formula; symmetry; case; functional; remark; result
BrErMoO4; P-1, triclinic; -; ML-r²SCAN; -; effective mass (holes) 1.1 m0
GaTi3O6; P1; (110) surface; ML-r2SCAN+rVV10; -; surface energy γ 0.9 J/m2
amorphous Al0.6Si0.4O0.922N0.519; -; -; ML-r²SCAN; a learned potential made the glass; ε(0) 8
BAs(110) (F-43m)/BaZnOS(010) (Cmcm) stack; -; -; ML-r2SCAN+rVV10 with HSE06 band edges; -; valence band discontinuity ΔE_v (positive if higher in BAs) 2.0 eV
Ni3Pt13; Pm-3m; (111) surface; ML-RPBE; -; CO adsorption energy (RPBE) -1.6 eV
Mn3P6Pd20; Fm-3m, cubic; -; ML-r²SCAN; -; modulus of rigidity 41 GPa
amorphous Si69Ta31 oxynitride with 77% N; -; -; ML-r2SCAN with HSE06's shift; "a learned potential made the glass; this method failed a lab check"; estimated Tauc optical gap 3.4 eV
amorphous Ga13Ge6Te39Se42; -; -; an ML model of a learned potential; -; density (d) 5.0 g/cm^3
Bi10Se3; R-3m, rhombohedral; -; ML-r2SCAN+rVV10; without LO-TO splitting; maximum zone-center phonon frequency (no LO-TO splitting) 148 cm^-1
Ge6LaP2Rb; P21/c, monoclinic; -; ML-r²SCAN; -; effective mass (holes) 0.7 m0
As4GeHgIn2; I-42m, tetragonal; -; ML-r²SCAN; -; modulus of rigidity 30 GPa
Mg3N37Si18WY9; P4bm, tetragonal; -; ML-r2SCAN+rVV10; without LO-TO splitting; maximum zone-center phonon frequency (no LO-TO splitting) 1141 cm^-1